Machine-learning estimates, not calculations

## zinc-blende InP (space group F-43m), O on P's site next to Ti on In's site
ML-estimated hybrid DFT (HSE06) results
binding energy (positive if they attract) (Fermi level at the valence band's top): -0.05 eV

## sinoite (disilicon dinitride oxide), Zn_{Si}–La_{Si}
ML-estimated hybrid DFT (HSE06) results
binding energy (positive if they attract) (La_Si(0) + Zn_Si(-1) → La_Si–Zn_Si(-1)): 0.87 eV

## monoclinic hafnium oxide (space group P21/c), Ti_{Hf}–Cu_{Hf}
estimated hybrid DFT (HSE06) results
binding energy (positive if they attract) (Cu_Hf(-3) + Ti_Hf(0) → Cu_Hf–Ti_Hf(-3)): 0.44 eV

## wurtzite aluminum nitride (space group P63mc), C_{i}–B_{Al}
ML-estimated hybrid DFT (HSE06) results
remark: shallow levels aren't counted
transition level above valence band (0/-1): 3.91 eV

## cubic diamond (carbon), F_{i}–Fe_{C}
ML-hybrid DFT (HSE06) results
remark: shallow levels aren't counted
transition level below conduction band (0/-1): 2.65 eV

## 3C-silicon carbide, Si-vacancy-assisted migration of Si-site Fe, doubly positive
ML-DFT (r2SCAN) results
migration barrier: 6.16 eV

## alpha-quartz germanium dioxide, N_{O}–Cd_{Ge}
ML-predicted hybrid DFT (HSE06) results
binding energy (positive if they attract) (Cd_Ge(0) + N_O(+1) → Cd_Ge–N_O(+1)): 3.16 eV

## zincblende zinc telluride, Li_{i}–Co_{i}
ML-estimated hybrid DFT (HSE06) results
binding energy (positive if they attract) (Co_i(+1) + Li_i(+1) → Co_i–Li_i(+2)): -0.21 eV

## HfZrO4 (space group Pc), Na on Zr's site next to Sr on Hf's site, an ordered alloy
ML-estimated hybrid DFT (HSE06) results
binding energy (positive if they attract) (Fermi level at the conduction band's bottom): -0.74 eV

## C-type yttrium oxide, Si_{Y}–La_{Y}
estimated hybrid DFT (HSE06) results
remark: shallow levels aren't counted
transition level above valence band (+1/-1): 4.69 eV

## wurtzite gallium nitride, H_{i}–Ga_{i}
ML-predicted hybrid DFT (HSE06) results
binding energy (positive if they attract) (between neutral defects): 2.5 eV

## alpha-quartz SiO2 (space group P3221), Hf on Si's site next to interstitial Fe
ML-predicted hybrid DFT (HSE06) results
binding energy (positive if they attract) (Hf_Si(0) + Fe_i(+2) → Hf_Si–Fe_i(+2)): 0.35 eV

## rutile SnO2 (space group P42/mnm), C on Sn's site next to Sb on Sn's site
estimated hybrid DFT (HSE06) results
remark: shallow levels aren't counted
transition level above valence band (+2/+1): 0.29 eV

## anatase titanium dioxide, interstitial Pd diffusion, net charge +4
ML-DFT (r2SCAN) results
migration barrier: 1.64 eV

## bulk 2H-tungsten disulfide, interstitial In diffusion, singly positive
ML-DFT (r2SCAN) results
migration barrier: 1.47 eV

## beta-silicon nitride, Nb_{Si}–I_{N}
estimated hybrid DFT (HSE06) results
binding energy (positive if they attract) (between neutral defects): 1.64 eV